Approximate values: calculated results with some random noise added.

The approximate r2SCAN+rVV10 with HSE06 band edges data give the conduction-band edge of CuAlO$_{2}$ above that of MgO for a hexagonal CuAlO$_{2}$(10$\bar{1}$0)/rock-salt MgO(100) heterostructure as -0.52 eV.
Here the binding energy E$_{b}$ (positive = bound) for p-type limit, E$_{F}$ = E$_{v}$ for the vacancy-phosphorus pair (Va$_\text{Ga}$–P$_\text{N}$) in wurtzite GaN (P6$_{3}$mc) (remark: P_N–v_Ga(0) can rearrange into a lower defect; P_N–v_Ga can rearrange into a lower defect) is given by approximate HSE06 as 1.6 eV.
For the sodium-carbon pair (Na$_\text{i}$–C$_\text{Si}$) in low quartz (O$_{2}$Si) (remark: C_Si–Na_i can rearrange into a lower defect), the binding energy E$_{b}$ (positive = bound) for E$_{F}$ = E$_{v}$ + E$_{g}$/2 expected from approximate HSE06 is about 0.29 eV.
Entry for Ge on Ga's site next to Sn on Ga's site in beta-Ga2O3 (C2/m) (remark: at or just beyond a band edge in HSE06): approximate PBE0 transition level ε(2+/0) measured down from the CBM = -0.4 eV.
According to approximate r2SCAN, the work of adhesion W$_{ad}$ for rigid separation for Ir3Pb on amorphous Al2O3 (remark: a learned potential made the glass) equals 0.9 J/m2.
Approximate r2SCAN with HSE06 band edges predicts the hole barrier height for the ErS/InAs(110) metal-semiconductor junction (remark: this method failed its lab check; 4f levels left out) to be about 0.66 eV.
